Surrogate-model predictions

| formula | symmetry | system | functional | remark | result |
|---|---|---|---|---|---|
| zinc-blende aluminum arsenide | No. 216 | Au diffusing interstitially, singly positive | ML-estimated r²SCAN | - | migration barrier 0.43 eV |
| monoclinic zirconium dioxide | No. 14 | W diffusing interstitially, net charge +4 | surrogate HSE06 | - | migration barrier 2.44 eV |
| anatase titanium dioxide | No. 141 | Fe diffusing interstitially, net charge 0 | ML-estimated HSE06 | - | migration barrier 0.81 eV |
| Si | Fd-3m | Sb migration by the vacancy mechanism, diamond-cubic, on Si's site, paired with a vacancy of Si, charge 0 | surrogate r²SCAN | - | migration barrier 1.27 eV |
| β-gallium(III) oxide | - | V_{O}-Ba_{Ga} | ML-predicted HSE06 | - | complex binding energy for Ba_{Ga}′ + V_{O}^•• → (Ba_{Ga}–V_{O})^• (isolated defects minus complex) 2.29 eV |
| BN | F-43m | Al on B's site next to interstitial Cr | ML-predicted HSE06 | - | complex binding energy for neutral pair from neutral constituents (isolated defects minus complex) 0.6 eV |
| wurtzite gallium nitride | No. 186 | Cu_{i}-Li_{Ga} | ML-estimated HSE06 | - | complex binding energy for Li_{Ga}′ + Cu_{i}^• → (Li_{Ga}–Cu_{i})^× (isolated defects minus complex) 2.93 eV |
| 4H-silicon carbide | - | N_{i}-B_{C} | estimated HSE06 | - | complex binding energy for B_{C}^× + N_{i}^•• → (B_{C}–N_{i})^•• (isolated defects minus complex) 3.44 eV |
| alpha-quartz germania | No. 152 | Ni_{i}-V_{O} | estimated HSE06 | - | complex binding energy for V_{O}^× + Ni_{i}^•• → (V_{O}–Ni_{i})^•• (isolated defects minus complex) 1.1 eV |
| calcium fluoride | No. 225 | Na_{Ca}-Hf_{Ca} | ML-predicted HSE06 | - | complex binding energy for Hf_{Ca}^•• + Na_{Ca}^× → (Hf_{Ca}–Na_{Ca})^•• (isolated defects minus complex) 0.32 eV |
| tetragonal tin monoxide | No. 129 | Br diffusing interstitially, singly positive | surrogate HSE06 | - | migration barrier 0.81 eV |
| alpha-quartz SiO2 | P3221 | Re on Si's site next to interstitial Li | ML-predicted HSE06 | shallow levels aren't counted | (0/−1) charge transition level above the VBM 7.12 eV |
| hafnia | No. 29 | Na_{i}-Sr_{Hf} | surrogate HSE06 | shallow levels aren't counted | (−1/−3) charge transition level below the CBM 0.29 eV |
| IGZO | No. 10 | H_{i}-Be_{In}, an ordered alloy | ML-HSE06 | - | complex binding energy for Be_{In}′ + H_{i}^• → (Be_{In}–H_{i})^× (isolated defects minus complex) 1.12 eV |
| corundum (aluminum oxide) | - | S_{O}-C_{O} | surrogate HSE06 | - | complex binding energy for C_{O}^•• + S_{O}^× → (C_{O}–S_{O})^•• (isolated defects minus complex) 1.89 eV |
| 2H-molybdenum disulphide | - | Ge_{Mo}-Ba_{Mo} | surrogate HSE06 | - | complex binding energy for Ba_{Mo}′ + Ge_{Mo}′ → (Ba_{Mo}–Ge_{Mo})′′ (isolated defects minus complex) 0.72 eV |
| HZO | No. 7 | Y_{Hf}-W_{Zr}, an ordered alloy | surrogate HSE06 | shallow levels aren't counted | (+1/0) charge transition level above the VBM 3.28 eV |
| wurtzite aluminum nitride | - | Cl_{i}-Ta_{Al} | ML-predicted HSE06 | - | complex binding energy for Ta_{Al}^•• + Cl_{i}′ → (Ta_{Al}–Cl_{i})^• (isolated defects minus complex) 1.95 eV |
| zinc-blende ZnTe | No. 216 | vacancy-mediated Ti diffusion on the Zn sublattice, net charge 0 | ML-estimated r²SCAN | - | migration barrier 1.4 eV |
| β-silicon nitride | No. 176 | Pd diffusing interstitially, doubly positive | ML-HSE06 | - | migration barrier 0.44 eV |
| wurtzite ZnO | P63mc | Mg on Zn's site next to interstitial N | ML-estimated HSE06 | shallow levels aren't counted | (+1/0) charge transition level above the VBM 1.04 eV |
| cubic diamond (carbon) | - | F_{i}-Bi_{C} | ML-predicted HSE06 | - | complex binding energy for neutral pair from neutral constituents (isolated defects minus complex) 5.44 eV |
| c-indium(III) oxide | - | C_{O}-Br_{O} | ML-predicted HSE06 | - | complex binding energy for neutral pair from neutral constituents (isolated defects minus complex) 0.36 eV |
| hexagonal lanthana | No. 164 | V_{La}-Ag_{La} | ML-HSE06 | shallow levels aren't counted | (−3/−5) charge transition level above the VBM 1.98 eV |